Estimated by a model fitted to DFT

I4/mcm Ta2B(101) on F-43m ScAuSn(110) | estimated r2SCAN+rVV10 (remark: this method failed a lab check: work of separation) | work of separation W_sep 3.24 J/m2
Fd-3m HfW2(100) on Fd-3m LaRh2(100) | estimated r2SCAN+rVV10 | work of separation W_sep 5.54 J/m2